orthorhombic Cd$_{0.4}$Hg$_{1.6}$GeTe$_{4}$ (#62) has an ML-estimated bandgap of 0.47 electron volts at room temperature.

K$_{1.6}$Na$_{0.4}$PbBr$_{6}$ has an ML-estimated band gap of 2.28 electron volts at room temperature.

"Hg3B2O1.8S4.2","ML-estimated forbidden gap","2.20 eV"

In the case of NiH14TeO11, the room-temperature ML-estimated band gap energy is 4.10 eV.